Surrogate-model predictions

compound, theory, remark, work of separation [J/m²]
Dy (10-10) (P63/mmc)/K2SO4 (001) (Pnma) stack, ML-r²SCAN+rVV10, this method failed a lab check: work of separation, 0.78
R-3 BaSnF6(01-12) on Pnma Ca2Si(001), ML-r²SCAN+rVV10, -, 1.4
Pd7Se4 (010) (P21212)/ZrW2 (100) (Fd-3m) stack, ML-r²SCAN+rVV10, -, 4.46
Fm-3m Cu(110) on Pm-3m TbHg(110), ML-r²SCAN+rVV10, -, 2.76
Al(111) on OsO2(101) (rutile structure), ML-r²SCAN+rVV10, "this method has passed no lab check, and failed one on pairs that react", 3.26
P-3m1 BaMg2Sb2(0001) on F-43m BeTe(111)B, ML-r²SCAN+rVV10, -, 0.91
BaAl2O4 (0001) (P6322)/InSe (0001) (R3m) stack, ML-r²SCAN+rVV10, -, 0.36
P63/m Ti3Se4(10-10) on Pbam Ti9Se2(010), ML-r²SCAN+rVV10, -, 1.63